Learned estimates of DFT results for real and hypothetical materials.

We ran ML-r2SCAN+rVV10 with HSE06 band edges on the TaS2/1L MoTe2 contact (remark: this method failed a lab check) and found that its electron injection barrier is 1.4 eV.
We ran ML-r2SCAN+rVV10 with HSE06 band edges on the CoSi2 (110)/1L phosphorene contact (remark: this method failed a lab check) and found that its electron injection barrier is 0.6 eV.